ML estimates (not calculations)

compound; symmetry; case; theory; remark; (+/0) defect level above the top of the valence band [eV]
In2TeO6 (indium tellurate); P321; vacancy on the oxygen sublattice; ML-DD-RSH-CAM; further charges may be stable; 3.31
NaTlF4; P4/mmm; vacancy on the fluorine sublattice; ML-DFT-HSE06; further charges may be stable; 3.56
Al2O3; Pbcn; interstitial Cu; ML-r2SCAN with HSE06 band edges; further charges may be stable; 6.20
Cs2Li2P2Se6; P1; lanthanum replacing cesium; ML-DFT-HSE06; further charges may be stable; 1.67
Zr3N4 (zirconium(IV) nitride); I-43d; hydrogen at an interstitial site; ML-DFT-HSE06; further charges may be stable; 1.57
KBaYGe2O7; P21/c; Zr on Y's site; ML-r2SCAN with HSE06 band edges; further charges may be stable; 5.08
ZnInAsTe; R3m; antisite tellurium on the arsenic sublattice; ML-DFT-HSE06; further charges may be stable; 1.03
Sr2CaP2; Ibam; chromium replacing calcium; ML-DFT-HSE06; further charges may be stable; 0.43
Mg6TiO8; Fm-3m; chlorine replacing oxygen; ML-r2SCAN with HSE06 band edges; further charges may be stable; 4.43
Ba2AuBi; Fm-3m; vacancy on the gold sublattice; ML-r2SCAN+rVV10 with HSE06 band edges; further charges may be stable; 0.69
Cd3TeS2; Fdd2; fluorine replacing sulfur; ML-DFT-HSE06; further charges may be stable; 1.66
Mg5Sn2As6; Pbam; nickel replacing magnesium; ML-r2SCAN+rVV10 with HSE06 band edges; further charges may be stable; 0.15